Compound & Symmetry & Functional & Electronic polarisability [Å³ per formula unit] \\
\hline
CaZn2O3 & R3m & ML-DFT (r2SCAN) & 9.4 \\
SbIrAu₂O₁₀ & P1̄ & ML-hybrid DFT (HSE06) & 29.3 \\
MgMnO₃ & P1̄ & ML-r2SCAN+U and HSE06 & 6.7 \\
Ca₃Mo₂P₄Rh₃O₂₁ & P1̄ & ML-hybrid DFT (HSE06) & 45.5 \\
NaInP2O7 & P21 & ML-DFT (r2SCAN) & 11.9 \\
BaFeSnTe₃ & Pm3̄ & ML-r2SCAN and r2SCAN+rVV10 & 38.0 \\
zinc uranate & Cmmm & ML-hybrid DFT (HSE06) & 9.8 \\
Ge2PdS4 & P21/c & ML-r2SCAN and r2SCAN+rVV10 & 23.6 \\
Sr6V4BiSb3O25 & P-1 & ML-hybrid DFT (HSE06) & 55.2 \\
Co₁₀O₁₁ & P1̄ & ML-hybrid DFT (HSE06) & 32.6 \\
CaGa₂P₂ & P6₃/mmc & ML-DFT (r2SCAN) & 19.1 \\
Na4TaNb7O22 & C2/m & ML-hybrid DFT (HSE06) & 51.5 \\
SbSnTe₃ & R3̄ & ML-r2SCAN and r2SCAN+rVV10 & 36.9 \\
Cs2NaSbCl6 & Fm-3m & ML-r2SCAN and r2SCAN+rVV10 & 30.4 \\
NiFeTi₂O₆ & P1 & ML-hybrid DFT (HSE06) & 14.1 \\
MnAs₄H₈Cl₂ & I4/m & ML-r2SCAN+rVV10 and HSE06 & 25.0 \\